Properties predicted by machine learning for known or invented materials

Sb2O3 (space group Pnma), at 300 K
functional: ML-r2SCAN+rVV10
lattice thermal conductivity κ$_{l}$ in the absence of isotopic disorder: 2.05 W m⁻¹ K⁻¹

CsBaAs$_{3}$ (space group C2/m, monoclinic), at a temperature of 300 K
functional: ML-r2SCAN+rVV10
lattice thermal conductivity κ$_{l}$ in the absence of isotopic disorder: 0.60 W m⁻¹ K⁻¹

BaLaZnRuO$_{6}$ (space group I-4, tetragonal), at a temperature of 300 K
functional: ML-r2SCAN meta-GGA
lattice thermal conductivity κ$_{l}$ in the absence of isotopic disorder: 2.52 W m⁻¹ K⁻¹

CoV$_{2}$O$_{5}$ (space group Pmc2$_{1}$, orthorhombic), at a temperature of 300 K
functional: ML-r2SCAN+U
lattice thermal conductivity κ$_{l}$ in the absence of isotopic disorder: 6.0 W m⁻¹ K⁻¹